compound & theory & remark & work of separation [J/m²] \\
\hline
cubic CdSe (110) on tetragonal Cu$_{2}$HgSiTe$_{4}$ (001) & ML-r2SCAN+rVV10 & this method failed a lab check & 0.40 \\